* PdAu$_2$Cl$_8$ in P2$_1$/c: ML-r2SCAN+U average phonon frequency ⟨ω⟩ 172 cm-1